Approximate values: calculated results with some random noise added.

The approximate DFT-HSE06 result for the E_b (neutral defects, positive means attraction) of the (Ga_i + Mg_Ga) complex in beta-Ga2O3 is about 3.63 eV.
For the E_b (neutral defects, positive means attraction) of the (H_i + V_Zn) complex in monoclinic InGaZnO4 (P2/m, alloy in an ordered configuration) (remark: the host may rearrange around v_Zn(0)), approximate DFT-HSE06 yields about 3.7 eV.
The short answer is that the approximate DFT-HSE06 E_b (neutral defects, positive means attraction) for the (H_i + Li_Be) complex in wurtzite BeO (P63mc) is 6.6 eV.
System: B on Si's site next to Hf on Si's site in beta-Si3N4 (P63/m); functional: approximate DFT-HSE06; E_b (neutral defects, positive means attraction): 0.2 eV.
Note that the approximate DFT-HSE06 E_b (neutral defects, positive means attraction) for the (Zr_Hf + Sc_Hf) complex in orthorhombic HfO2 (Pca21) is about 0.22 eV.
For the E_b (neutral defects, positive means attraction) for the (P_Te + Cl_Te) complex in ZnTe, the approximate DFT-HSE06 value is 2.4 eV.
Result for the (O_i + P_Ge) complex in Ge, approximate DFT-HSE06 level, E_b (neutral defects, positive means attraction): 0.34 eV.
Evaluating the E_b (neutral defects, positive means attraction) for the (Y_Ti + Al_Ti) complex in anatase TiO2 with approximate DFT-HSE06 gives about 0.3 eV.
Going by approximate DFT-HSE06, the E_b (neutral defects, positive means attraction) for the (Si_Al + O_N) complex in AlN should be about 2.19 eV.
For the (Ga_As + Cu_Ga) complex in GaAs (remark: Cu_Ga–Ga_As can rearrange into a lower defect), approximate DFT-HSE06 gives the E_b (neutral defects, positive means attraction) as about 1.5 eV.
Using approximate DFT-HSE06, we find that the E_b (neutral defects, positive means attraction) for the (H_i + B_C) complex in 4H-SiC (P63mc) is 3.57 eV.
Approximate DFT-HSE06 | the (V_Si + Ti_Si) complex in 4H-SiC (remark: Ti_Si–v_Si(0) can rearrange into a lower defect; Ti_Si–v_Si can rearrange into a lower defect; v_Si can rearrange into a lower defect) | E_b (neutral defects, positive means attraction) | about -0.1 eV
